Compound  Symmetry  System  Theory  Remark  Result
rhombohedral Bi₂O₃ (bismuth oxide)  R3̄m, no. 166  Bi diffusion via vacancies, ion charge: 3, path: the easiest  ML-r2SCAN+rVV10 on a learned potential's paths  -  migration barrier 1.32 eV
monoclinic C₃F₂Cl₃N₃  P2₁/c, no. 14  -  ML-r2SCAN+rVV10  -  mean electron mass 6.5 m_e
tetragonal ScV₂Sn₂  P4/nmm, no. 129  (100) face  ML-r2SCAN meta-GGA  -  work function 4.13 eV
Sb7Cr6  R-3m  -  ML-r2SCAN+D4  -  energy of formation 0.02 eV/atom
monoclinic CsScS₂  P2₁/c, no. 14  -  ML-r2SCAN meta-GGA  -  mean electron mass 1.91 m_e
amorphous Hf81Cu13Ta6 oxide  -  -  ML-r2SCAN meta-GGA  a learned potential made the glass  static dielectric constant 19.3
non-crystalline SiAlYON (32.3 at.% Si, 4.1 at.% Al, 1.1 at.% Y, 42.5 at.% O and 20 at.% N)  -  -  ML-r2SCAN with HSE06's shift  a learned potential made the glass; this method failed a lab check  estimated Tauc gap 5.36 eV
Tb2GdAlO6  Pnma  (100) surface, from the bulk band edges  ML-HSE06 hybrid DFT  4f levels left out  ionization energy 7.03 eV
cubic Fe (iron)  Pm3̄n, no. 223  dilute limit of Pt doping  ML-r2SCAN meta-GGA  -  heat of solution from its element -0.58 eV
InAs/GaP₁₋ₓSbₓ (x = 0.5) interface grown on InP(001)  -  -  ML-HSE06 with spin–orbit coupling  this method failed a lab check  electron barrier from the first layer into the second 0.89 eV
Ge₁₋ₓSnₓ (x = 0.125)/Si₁₋ₓGeₓ (x = 0.15625) interface grown on Ge(110)  -  -  ML-HSE06 with spin–orbit coupling  this method failed a lab check  electron barrier from the first layer into the second -0.19 eV
In₀.₂₅Al₀.₄₃₇₅Ga₀.₃₁₂₅Sb/AlₓGa₁₋ₓSb (x = 0.4375) interface grown on InP(001)  -  -  ML-HSE06 with spin–orbit coupling  this method failed a lab check  hole barrier from the first layer into the second 0.09 eV
hexagonal Rb₂Se₂  P6₃/mmc, no. 194  -  ML-r2SCAN+rVV10  -  energy of formation -1.08 eV/atom
CoMnTeO6  C2/m  -  ML-r2SCAN+U  without LO-TO splitting  top optical phonon 719 cm-1
LaSe/ZnS(001) contact  -  -  ML-r2SCAN meta-GGA  -  interface energy -0.65 J/m²
orthorhombic Pr₂Co₂Al  Immm, no. 71  (114) face  ML-r2SCAN meta-GGA  -  work function 3.14 eV
Al12O17  Cmcm  -  ML-r2SCAN+rVV10  -  shear modulus 97 GPa
non-crystalline Si₀.₃₀₈C₀.₆₉₂:H (22 at.% H, density 2.495 g/cm³)  -  -  ML-r2SCAN+rVV10  a learned potential made the glass  formation energy 0.28 eV/atom
orthorhombic TiSn₇O₁₆  Immm, no. 71  Fe at the Sn position  ML-r2SCAN with HSE06 band edges  further charges may be stable  transition level above valence band (0/-1) 1.57 eV
Cr(110) on Sn-ended SrSnO3(010) (orthorhombic perovskite structure)  -  -  ML-r2SCAN+rVV10 with HSE06 band edges  -  electron barrier 0.17 eV
orthorhombic LiSi₂N₃  Cmc2₁, no. 36  Mg at the Li position  ML-DD-RSH-CAM  further charges may be stable  transition level above valence band (+1/0) 6.44 eV
Na3LuO3  I-43m  -  ML-r2SCAN meta-GGA  -  electronic permittivity 3.02
trigonal ordered AgIn₀.₅Al₀.₅O₂  P3̄m1, no. 164  Si at the Al position  ML-HSE06 hybrid DFT  further charges may be stable  transition level above valence band (+1/0) 1.99 eV
amorphous Si43B37Zr20 oxynitride with 47% N  -  -  ML-r2SCAN with HSE06's shift  a learned potential made the glass; this method failed a lab check  estimated Tauc gap 3.84 eV
monoclinic TlCuS  C2/c, no. 15  -  ML-r2SCAN+U  -  shear modulus 8.6 GPa
rhombohedral Mg₂Cu₃Ga  R3̄m, no. 166  (213̄1) face  ML-r2SCAN meta-GGA  -  work function 3.98 eV
ZnP2N4  I-4  -  ML-r2SCAN meta-GGA  without LO-TO splitting  top optical phonon 1137 cm-1
PbHfₓGe₁₋ₓO₃ (x = 0.25)/AgNbO₃ interface grown on KNbO₃(001)  -  -  an ML model of a dielectric-dependent hybrid with spin–orbit coupling  this method failed a lab check  electron barrier from the first layer into the second -0.67 eV
monoclinic PbPd₃S₈  P2/m, no. 10  (100) face  ML-r2SCAN+rVV10  -  surface energy 0.29 J/m2
tetragonal ordered ZnSe₀.₂S₀.₈  I4̄m2, no. 119  Ga at the Zn position  ML-HSE06 hybrid DFT  further charges may be stable  transition level above valence band (+1/0) 3.00 eV
Hf₂Ni/AlP(001) contact  -  -  ML-r2SCAN meta-GGA  -  interface energy 0.11 J/m²
monoclinic Si₃H₁₆C₉N₆O₈  P2₁, no. 4  -  ML-r2SCAN meta-GGA  without LO-TO splitting  top optical phonon 3566 cm-1